formula, symmetry, theory, static dielectric constant
Na2LiBe2F7, P-421m, ML-r²SCAN and HSE06, 5.96
Cd3Bi5Te3As, "R3, No. 146", ML-r²SCAN and r²SCAN+rVV10, 31.6
thorium arsenide (Th3As4), "I-43d, No. 220", ML-r²SCAN and r²SCAN+rVV10, 34.7
sodium cadmium bromide (Na4CdBr6), "R-3c, No. 167", ML-r²SCAN and r²SCAN+rVV10, 7.8
Ge2PoO6, "I4/mcm, No. 140", ML-r²SCANh, 28.2
barium strontium niobium oxide (Ba3SrNb2O9), "P63/mmc, No. 194", ML-r²SCAN and HSE06, 28.9
potassium iridium sulfide (KIr3S5), "P21/c, No. 14", ML-r²SCAN+rVV10, 15.3
HoSc2O4Br, P4/mmm, ML-DFT-r2SCAN, 16.2
NaBaScF6, P-31c, ML-r²SCAN and HSE06, 7.6
Ba2LaAsO6, "P-1, No. 2", ML-r²SCAN+U and HSE06, 23.3
orthorhombic samarium manganite, -, ML-r²SCAN+U and HSE06, 17.2
francium radium mercury antimonide (FrRaHgSb), "F-43m, No. 216", ML-r²SCAN and r²SCAN+rVV10, 20.7
RaCuGe2O6, "C2/c, No. 15", ML-r²SCAN and HSE06, 9.1
Tm2CdO2Cl4, P-3m1, ML-DFT-r2SCAN, 8.1
AgPSe3, C2/m, ML-DFT-r2SCAN, 12.7
CrSF, Pmmn, ML-r²SCAN+rVV10 and HSE06, 9.3